ML estimates for real and hypothetical materials

Compound & Symmetry & Method & Incompressibility [GPa] \\
\hline
barium chromium copper boride BaCrCuB₂ & I4̄m2 & ML-r2SCAN meta-GGA & 69 \\